ML estimates (not first-principles results)

## HgLaNb2O3N3 in #26
ML-HSE06 results
predicted bandgap energy: 2.60 eV

## Ni3P2Au3 in P-1
ML-PBEsol results
electrical resistivity at 300 K: 27.9 μΩ-cm

## RhAuBi2 in #164, (11-20) facet
ML-r2SCAN results
WF: 4.36 eV

## KYS2 (0001)/SiO2 (001) (P4_12_12)
ML-r²SCAN+rVV10 with HSE06 band edges results
valence band offset E_v(KYS2) − E_v(SiO2): 4.00 eV

## Y3Pt2Ga4 in #12
ML-r2SCAN results
predicted bandgap energy: 0.00 eV

## Sr8Ge3Te4Se3S4 in P1
ML-r²SCAN+rVV10 results
remark: without LO-TO splitting
highest Γ-point phonon frequency: 285 cm-1

## Pd3Sn (100) contact to Ba3Nb2O8 (0001)
ML-r²SCAN+rVV10 with HSE06 band edges results
remark: this method failed a lab check
electron barrier height: 2.99 eV

## Cd (0001) on top of CrB-structured YSi (010)
ML-r²SCAN+rVV10 results
remark: this method failed a lab check
work of separation W_sep: 1.50 J m⁻²

## ZnSn(SO4)3 in #4
ML-r2SCAN results
ε_∞: 2.64

## Ba2Zn4In3Sn in #115
ML-r2SCAN results
B_0: 46.4 GPa

## Sc3GaGeC in #38
ML-r2SCAN results
shear modulus: 65 GPa

## PbS (110)/BaSnO3 (110)
ML-r²SCAN+rVV10 with HSE06 band edges results
valence band offset E_v(PbS) − E_v(BaSnO3): 2.67 eV